Neither calculated nor measured, every value below is a machine-learned model's estimate of what the named method would find. Some random noise has been added.

Property: work of separation (relaxed, with the impurity staying on whichever surface gives the lower energy); system: the interface between Al(111) and HfC(110) (rock salt structure) containing 4.4 atoms of C per square nanometre (remark: not checked against measurements); ML-predicted r2SCAN value: 2.8 J/m2.
Question: For Br on the Si sublattice and substitutional Sb on the Ge site on neighbouring sites in SiGe (F-43m), what is the defect binding energy (pair and separate parts all uncharged, positive means bound) in ML-predicted HSE06? Answer: about 1.2 eV.
The ML-predicted r2SCAN prediction for the interfacial segregation energy (energy at the preferred interface site, taking the semiconductor interior as zero) of the Ni interstitial located at the Ge(001)/TiCu boundary (remark: an idealized interface) is -2.3 eV.
For the film-substrate work of separation (including relaxation, with the impurity remaining on the surface where it is more stable) of Ru(0001) on MgO(110) (rock salt structure) with Cl impurities at 2.4e14 cm⁻² trapped beneath the film (remark: not checked against measurements), ML-predicted r2SCAN yields 0.18 J/m2.
Modelling the Ru(0001)/B-ended NbB2(0001) (aluminium diboride structure) interface with 8.6 atoms/nm² of F (remark: not checked against measurements) with ML-predicted r2SCAN, one finds that the relaxed adhesion energy (work per area to split the interface, minimized over which surface keeps the impurity) is 0.51 J/m2.
The segregation energy (energy change on moving the dopant from inside the semiconductor to its most stable interface site) obtained with ML-predicted r2SCAN for the Al_i defect at the interface of Si(111) with an overlayer of Zr5Ge3 (remark: an idealized interface) is -2.9 eV.
The ML-predicted r2SCAN segregation energy (energy change on moving the dopant from inside the semiconductor to its most stable interface site) for the Zn interstitial located at the Si(110)/Ag boundary (remark: an idealized interface) is -1.99 eV.
Note on one Pt atom in an interstitial position trapped by a vacancy with two C on neighbouring lattice sites in germanium (remark: all defects neutral): binding energy of the added interstitial with ML-predicted HSE06 is 3.7 eV.
For a single Sn atom replacing Si at the plane of contact between Yb and Si(110) (remark: an idealized interface), we find the ML-predicted r2SCAN dopant segregation energy (positive if the dopant prefers the semiconductor interior to every interface site) to be -0.6 eV.
For the binding energy (drop in energy from two distant neutral defects to one neutral pair) of a single Na atom replacing Zr adjacent to the Si monovacancy in zircon, ZrSiO4, ML-predicted HSE06 yields 4.5 eV.
The ML-predicted HSE06 prediction for the neutral-pair binding energy (positive when the pair is more stable than its separate neutral parts) of Mg substituting for Si and a single In atom replacing Ge in adjacent positions in the SiGe, ordered as zinc blende (the real alloy is random) lattice is 0.9 eV.
The ML-predicted HSE06 value of the pair binding strength (energy by which the neutral pair lies below its separate neutral constituents) for a defect pair in zinc-blende CdTe with the N interstitial next to vanadium at an interstitial site is 4.9 eV.
For the 1NN complex of In on the Ge sublattice with Sn at a site normally held by Ge in SiGe, the pair binding energy (energy of the isolated neutral defects minus that of the neutral pair) expected from ML-predicted HSE06 is about 0.6 eV.
ML-predicted r2SCAN+rVV10 puts the relaxed work of adhesion for a film of Ir(001) on Ta3N5(011) (pseudobrookite structure) with F at an areal density of 2.7 nm^-2 at the interface (remark: this method failed its lab check) at about 2.46 J/m2.
At the ML-predicted r2SCAN level, the solute segregation energy (energy with the dopant at its preferred interface site less that with it in the semiconductor) for an interface between V3Ge and SiGe(110) containing substitutional As on the Si site (remark: an idealized interface) is -1.4 eV.
For interstitial B attached to the S2V cluster in Ge (Fd-3m), we find the ML-predicted HSE06 interstitial trapping energy (energy before capture minus energy after, neutral charge states throughout) to be 3.1 eV.
